Q: What does ML-r2SCAN+rVV10 give for Ag₃TiTe₄ (P-43m)?
A: The interband part of Im ε(ω) at a photon energy of 3 eV is 6.69.

Q: What does ML-r2SCAN+SOC give for Li₃Ir(NO₂)₆ (R-3m)?
A: The r²SCAN bandgap including SOC is 2.69 eV.

Task: estimate the ML-r2SCAN+rVV10 result for P4/nmm LaOF(001) on P21/m TiS3(001).
Answer: shortest interfacial contact distance 2.93 Å

Q: What does ML-r2SCAN give for PtZn₂Au₆ (C2/m)?
A: The ε″(633 nm) is 11.2.

Q: What does ML-r2SCAN give for Pd₂BaIn₃ (Pmm2)?
A: The CIELAB lightness L* is 80.4.

Task: estimate the ML-HSE06+SOC result for AlSb/GaAs0.625P0.375 on GaAs0.5625P0.4375(001).
Answer: predicted energy gap of AlSb 0.511 eV

Task: estimate the ML-r2SCAN+SOC result for Ge16H14N2O4 (P-1).
Answer: spin-splitting energy ΔE (VB) 0.00 meV

Q: What does ML-r2SCAN give for Sc₃Be₆AlCdSn₃ (P4/mmm)?
A: The reflectivity at 450 nm is 52.5 %.

Task: estimate the ML-r2SCAN result for Mg₄Mn₈SnGe₃ (P2₁/m).
Answer: interband part of Im ε(ω) at a photon energy of 5 eV 8.41

Task: estimate the ML-r2SCAN result for LuC (Fm-3m).
Answer: product of resistivity and mean free path 7.1 ×10⁻¹⁶ Ω m²

Task: estimate the ML-r2SCAN result for Hf₂RuPdSb₂ (I-42d) (at a temperature of 300 K).
Answer: phonon thermal conductivity κ_ph in grains of size 100 nm 6.1 W m-1 K-1

Q: What does ML-r2SCAN give for Ba₂Sr₂GaAu₂ (C2/m)?
A: The Debye characteristic temperature is 126 K.

Q: What does ML-r2SCAN give for BaNiO₂ (P3₁21)?
A: The highest LO frequency of the IR-active modes is 647 cm^-1.

Q: What does ML-r2SCAN give for Cs2BaCr2O8 (R-3m)?
A: The Poisson's ratio is 0.321.

Task: estimate the ML-r2SCAN shifted to the HSE06 gap result for Mg₂Tl₃Te₂AuO₁₀ (P-1).
Answer: double refraction at long wavelengths 0.083

Q: What does ML-r2SCAN+rVV10 give for non-crystalline Sb₄₃Se₃₄Ge₂₃ (remark: a learned potential made the glass)?
A: The mean coordination number is 3.0.

Q: What does ML-r2SCAN give for Mn₄InGaAs₂ (P-6m2)?
A: The reflectivity at 650 nm is 51.9 %.

Q: What does ML-r2SCAN give for MgCr₂Se₄ (Fd-3m) (at a temperature of 300 K)?
A: The 4ph percentage of the scattering rate of heat-carrying modes is 5.12.

Task: estimate the ML-r2SCAN+rVV10 result for NaSmP2S6 (P21/c).
Answer: V/N 22.4 Å³/atom

Q: What does ML-r2SCAN+rVV10 shifted to the HSE06 gap give for C₁₃H₁₀TlF₃N₄O₃Se (P-1)?
A: The predicted excess of the optical onset over the energy gap is 0.054 eV.

Q: What does ML-r2SCAN give for La2PtAu3Ge4 (P4mm)?
A: The energy of the lowest-lying plasmon is 13.4 eV.

Q: What does ML-r2SCAN+rVV10 give for Y9Tl14In7Cl45 (R3)?
A: The hole DOS mass m_dh is 5.8 mₑ.

Q: What does ML-r2SCAN+rVV10 give for hexagonal Nb₅N₆(0001)/β-Ta₂N(0001)?
A: The shortest interfacial contact distance is 2.31 Å.

Q: What does ML-r2SCAN give for ScTaZn (P4/nmm)?
A: The unscreened free-carrier plasma energy ħω_p is 3.98 eV.